Estimated by a model fitted to DFT

formula; theory; remark; result
CoGa(111) on Os(0001); estimated r2SCAN+rVV10; -; separation work 4.63 J m⁻²
Sc2C(0001) on Hf(10-11); estimated r2SCAN+rVV10; -; separation work 3.03 J m⁻²
Ti5Te4(110) on t-ZrO2(001); estimated r2SCAN+rVV10; this method failed a lab check: work of separation; separation work 1.02 J m⁻²
film of Bi(0001) on SiO2(001) (α-cristobalite type); estimated r2SCAN+rVV10; this method failed a lab check: a work of adhesion's change between two substrates; ideal work of separation (W_sep) 0.6 J m⁻²
Fm-3m Au(111) on Pm-3m VTc(110); estimated r2SCAN+rVV10; -; separation work 3.51 J m⁻²
film of Zn(0001) on fluorite-type ThO2(110); estimated r2SCAN+rVV10; this method failed a lab check: a work of adhesion's change between two substrates; ideal work of separation (W_sep) 0.83 J m⁻²
WSi2(110) on HfGeTe4(010); estimated r2SCAN+rVV10; this method failed a lab check: work of separation; separation work 0.81 J m⁻²
Cu3VS4(100) on PrN(100); estimated r2SCAN+rVV10; -; separation work 1.26 J m⁻²